Estimates for ideal, clean interfaces

{"compound": "SrNbO3(100) (Pnma) grown on aluminum(100) (Fm-3m)", "method": "estimated r²SCAN+rVV10", "W_sep [J m-2]": 1.82}
{"compound": "film of sodium(110) on ditungsten boride (101)", "method": "estimated r²SCAN+rVV10", "remark": "this method has passed no lab check, and failed one on pairs that react", "W_sep [J m-2]": 1.54}
{"compound": "hafnium diboride (0001) (P6/mmm) grown on chrome carbide (001) (Pnma)", "method": "estimated r²SCAN+rVV10", "W_sep [J m-2]": 5.07}
{"compound": "P63/mmc CuS(0001) on Fm-3m Yb(110)", "method": "estimated r²SCAN+rVV10", "W_sep [J m-2]": 2.65}
{"compound": "Pm(0001) (P63/mmc) grown on Pd4Se(001) (P-421c)", "method": "estimated r²SCAN+rVV10", "W_sep [J m-2]": 3.97}
{"compound": "MgCu2(100) (Fd-3m) grown on scandium tantalate (010) (P2/c)", "method": "estimated r²SCAN+rVV10", "remark": "this method failed a lab check: work of separation", "W_sep [J m-2]": 1.46}
{"compound": "TiAlN2(001) (P4/mmm) [rock salt (100)] grown on Ti4O5(001) (I4/m)", "method": "estimated r²SCAN+rVV10", "W_sep [J m-2]": 1.93}
{"compound": "HoRh(100) (Pm-3m) grown on silicon(111) (Fd-3m)", "method": "estimated r²SCAN+rVV10", "remark": "this method failed a lab check: work of separation", "W_sep [J m-2]": 4.2}
{"compound": "NbGa3(101) (I4/mmm) grown on nickel(111) (Fm-3m)", "method": "estimated r²SCAN+rVV10", "W_sep [J m-2]": 3.59}
{"compound": "P4/mmm FePt(100) on Fm-3m MgO(100)", "method": "estimated r²SCAN+rVV10", "remark": "this method failed a lab check: work of separation", "W_sep [J m-2]": 0.96}
{"compound": "Sb2Te(0001) (P-3m1) grown on diiron boride (001) (I4/mcm)", "method": "estimated r²SCAN+rVV10", "W_sep [J m-2]": 2.12}
{"compound": "lead(100) (Fm-3m) grown on magnesium scandium sulfide (100) (Fd-3m)", "method": "estimated r²SCAN+rVV10", "remark": "this method failed a lab check: work of separation", "W_sep [J m-2]": 0.51}
{"compound": "cobalt disilicide (110) (Fm-3m) grown on scandium(III) sulfide (001) (Fddd)", "method": "estimated r²SCAN+rVV10", "remark": "this method failed a lab check: work of separation", "W_sep [J m-2]": 1.55}
{"compound": "copper(110) (Fm-3m) grown on lanthanum oxychloride (001) (P4/nmm)", "method": "estimated r²SCAN+rVV10", "remark": "this method failed a lab check: work of separation", "W_sep [J m-2]": 0.52}
{"compound": "strontium titanate (110) (Pm-3m) grown on magnesium germanium phosphide (110) (I-42d)", "method": "estimated r²SCAN+rVV10", "W_sep [J m-2]": 1.35}
{"compound": "boron subphosphide (10-11) (R-3m) grown on hafnium trisulfide (001) (P21/m)", "method": "estimated r²SCAN+rVV10", "W_sep [J m-2]": 1.51}
{"compound": "SrSn2As2(0001) (R-3m) grown on Nb3Pt(111) (Pm-3n)", "method": "estimated r²SCAN+rVV10", "W_sep [J m-2]": 2.51}
{"compound": "chromium(111) (Im-3m) grown on copper zinc silicon sulfide (010) (Pmn21)", "method": "estimated r²SCAN+rVV10", "remark": "this method failed a lab check: work of separation", "W_sep [J m-2]": 1.9}
{"compound": "Fm-3m Ir(100) on R-3m SrNiF6(10-10)", "method": "estimated r²SCAN+rVV10", "remark": "this method failed a lab check: work of separation", "W_sep [J m-2]": 1.43}
{"compound": "tantalum(110) (Im-3m) grown on PtIn2(110) (Fm-3m)", "method": "estimated r²SCAN+rVV10", "W_sep [J m-2]": 3.48}
{"compound": "iron(100) (Im-3m) grown on LiPb(11-20) (R-3m)", "method": "estimated r²SCAN+rVV10", "W_sep [J m-2]": 2.38}
{"compound": "discandium carbide (10-10) (P-3m1) grown on copper aluminum oxide (11-20) (R-3m)", "method": "estimated r²SCAN+rVV10", "remark": "this method failed a lab check: work of separation", "W_sep [J m-2]": 1.7}
{"compound": "lithium(100) (Im-3m) grown on ScAl3C3(10-12) (P63/mmc)", "method": "estimated r²SCAN+rVV10", "remark": "this method failed a lab check: work of separation", "W_sep [J m-2]": 1.92}
{"compound": "LaMg(111) (Pm-3m) grown on BaMoO3(111) (Pm-3m)", "method": "estimated r²SCAN+rVV10", "W_sep [J m-2]": 3.08}